Estimates, from a fitted model

# ML-estimated dielectric constant; ML-estimated characteristic Debye temperature [K]
Mo3V2Sr3As6O29 = 11, 373
SnCaGeO5 (C2/c) = 15, 457
Zn3Mn4O8 = 12, 479
ZnSr3O4 = 13, 404
CsNdSb2O7 = 15, 390
SrCa2P2O8 = 14, 504
MgBaS3 = 12, 279
ZnNbKO4 = 10, 319
Ag5C6SBr2NO2 = 7.4, 160
CsScS2O8 = 7.7, 336
ZnLi4B2O6 = 7.4, 579
ErTlVF9 = 7.6, 213
Mn0.86Zn0.14O = 17, 494
K2As2PdO7 = 6.1, 274
PbSn0.92Mn0.08O3 = 55, 346
TaPtLaSe6 = 20, 183
Sr2Si2SnO8 = 10, 468
HoSc0.9Dy0.1O3 = 24, 503
CrYS3 = 18, 380
Ba5I2Nb2O15 = 22, 293
AlO6TiV = 14, 620
Sr3Ta2ZnO9 = 32, 364
Sm2SiSeO4 = 15, 373
ZnRh0.01O0.99 = 8, 422